Estimated by a model fitted to DFT

## TiAl(101) (P4/mmm) grown on BP(111)A (F-43m)
estimated r2SCAN+rVV10 results
remark: this method failed a lab check: work of separation
W_sep: 3.22 J m⁻²

## YRh2(110) (Fd-3m) grown on CaF2(110) (Fm-3m)
estimated r2SCAN+rVV10 results
remark: this method failed a lab check: work of separation
W_sep: 1.19 J m⁻²

## Ti2AlN(0001) (P63/mmc) grown on FeNi(001) (P4/mmm)
estimated r2SCAN+rVV10 results
W_sep: 5.11 J m⁻²

## ZrPtGe(100) (Pnma) grown on Ti5Si3(10-11) (P63/mcm)
estimated r2SCAN+rVV10 results
W_sep: 3.38 J m⁻²

## I4/mmm In(101) on Pm-3m Sr3SnO(100)
estimated r2SCAN+rVV10 results
W_sep: 1.24 J m⁻²

## I4/m Nb4N5(001) on P4/mmm K2PdCl4(001)
estimated r2SCAN+rVV10 results
remark: this method failed a lab check: work of separation
W_sep: 1.03 J m⁻²

## Zn(0001) (P63/mmc) grown on Os(10-10) (P63/mmc)
estimated r2SCAN+rVV10 results
W_sep: 3.77 J m⁻²

## TaAs2(20-1) (C2/m) grown on Ti3AlN(110) (Pm-3m)
estimated r2SCAN+rVV10 results
W_sep: 3.61 J m⁻²

## Nb2GaC(0001) (P63/mmc) grown on KNdTe2(0001) (R-3m)
estimated r2SCAN+rVV10 results
remark: this method failed a lab check: work of separation
W_sep: 0.51 J m⁻²

## YIr2(110) (Fd-3m) grown on CaPtO3(110) (Cmcm)
estimated r2SCAN+rVV10 results
remark: this method failed a lab check: work of separation
W_sep: 4.61 J m⁻²

## ScAl3(110) (Pm-3m) grown on PtSn(10-11) (P63/mmc)
estimated r2SCAN+rVV10 results
W_sep: 3.01 J m⁻²

## ScSi(111) (Cmcm) grown on Mo2N(100) (I41/amd)
estimated r2SCAN+rVV10 results
W_sep: 2.67 J m⁻²